Surrogate-model predictions

estimated HSE06 predicts that mobile interstitial Se in charge state +2 in HfO2 (Pca21) (polar orthorhombic) has a hopping barrier for long-range diffusion of 1.53 eV.
ML-estimated HSE06 gives a single Na interstitial with an empty O lattice site as its nearest neighbour in baddeleyite (ZrO2) an equilibrium binding energy at the conduction band's bottom of 1 eV.
estimated HSE06 gives Hf in place of one Sn atom next to Li at a Sn site in rutile SnO2 (P42/mnm) a binding energy (positive if they attract) (Hf_Sn(0) + Li_Sn(+1) → Hf_Sn–Li_Sn(+1)) of 0.73 eV.
ML-estimated HSE06 predicts that Mg at a site normally held by In paired with a single K interstitial at nearest-neighbour distance in InGaZnO4 (P2/m) (an ordered alloy) (remark: shallow levels aren't counted) has a +1/0 level, VBM-referenced of 0.12 eV.